Output of a DFT surrogate (not calculations)

[ML-HSE06+SOC] Al0.5625Ga0.4375N/In0.125Al0.4375Ga0.4375N on GaN(0001) (remark: this method failed a lab check): hole barrier from the first layer into the second = -0.21 eV